Estimated by a model fitted to DFT

Calculations on Pb3O4 (100) grown on CuBr (110) with ML-predicted r2SCAN+rVV10 yield a W_sep of 0.43 J m-2.
Calculations on cubic C (110) grown on CuAlS2 (110) with ML-predicted r2SCAN+rVV10 yield a W_sep of 1.35 J m-2.
With ML-predicted r2SCAN+rVV10, we obtain for P31c Si3N4(10-10) on Pnma PrScO3(100) a W_sep of 3.11 J m-2.
With ML-predicted r2SCAN+rVV10, we obtain for CaNb2O4 (100) grown on LiAlSi (100) a W_sep of 1.47 J m-2.
With ML-predicted r2SCAN+rVV10, we obtain for tetragonal MoO2 (100) grown on ScAlN2 (110) [wurtzite (10-10)] (remark: this method failed a lab check: work of separation) a W_sep of 2.24 J m-2.
Calculations on YbPd (110) grown on ZrNi3 (10-10) with ML-predicted r2SCAN+rVV10 yield a W_sep of 3 J m-2.
With ML-predicted r2SCAN+rVV10, we obtain for TaN (10-10) (P-6m2) grown on Cu2ZnSnSe4 (100) (remark: this method failed a lab check: work of separation) a W_sep of 1.03 J m-2.
Calculations on P4/nmm LaSF(001) on P63/mmc SrAgP(10-10) with ML-predicted r2SCAN+rVV10 yield a W_sep of 0.54 J m-2.
Calculations on Ho (0001) grown on YZn (100) with ML-predicted r2SCAN+rVV10 yield a W_sep of 2.72 J m-2.
With ML-predicted r2SCAN+rVV10, we obtain for R-3m CdCN2(01-12) on I-42m Cu2ZnGeS4(001) a W_sep of 0.58 J m-2.
Calculations on TiAl3 (112) grown on ZrGeTe4 (010) with ML-predicted r2SCAN+rVV10 (remark: this method failed a lab check: work of separation) yield a W_sep of 0.7 J m-2.
Calculations on SrTiO3 (100) grown on YNiSb (100) with ML-predicted r2SCAN+rVV10 yield a W_sep of 1.68 J m-2.
Calculations on trigonal La2O3 (0001) grown on Ag2SeO4 (001) with ML-predicted r2SCAN+rVV10 yield a W_sep of 0.91 J m-2.
With ML-predicted r2SCAN+rVV10, we obtain for Bi2Sn2O7 (110) grown on RbH (110) a W_sep of 1.04 J m-2.
With ML-predicted r2SCAN+rVV10, we obtain for KNdTe2 (10-14) grown on RbCl (110) a W_sep of 0.42 J m-2.
With ML-predicted r2SCAN+rVV10, we obtain for InAs (110) grown on MgRh2O4 (110) a W_sep of 2.31 J m-2.
With ML-predicted r2SCAN+rVV10, we obtain for BaSiO3 (001) grown on TiO2 (101) (I4_1/amd) a W_sep of 0.77 J m-2.
With ML-predicted r2SCAN+rVV10, we obtain for Ga (010) on SrO-ended cubic perovskite-structured SrTiO3 (001) (remark: this method failed a lab check: a work of adhesion's change between two substrates) a W_sep of 0.67 J m-2.
With ML-predicted r2SCAN+rVV10, we obtain for Ce(001) on B-ended MgB2(0001) (aluminium diboride structure) (remark: this method has passed no lab check, and failed one on pairs that react) a W_sep of 5.12 J m-2.
Calculations on CoGa (110) grown on PdAs2 (110) with ML-predicted r2SCAN+rVV10 yield a W_sep of 1.97 J m-2.
With ML-predicted r2SCAN+rVV10, we obtain for LaNi2 (111) grown on YZn (100) a W_sep of 2.55 J m-2.
Calculations on ZrH2 (101) grown on CoSi2 (110) with ML-predicted r2SCAN+rVV10 yield a W_sep of 2.78 J m-2.
With ML-predicted r2SCAN+rVV10, we obtain for Mg2NF (100) grown on BaBr2 (001) a W_sep of 0.52 J m-2.
With ML-predicted r2SCAN+rVV10, we obtain for MoP (10-11) grown on TiRu (110) a W_sep of 4.38 J m-2.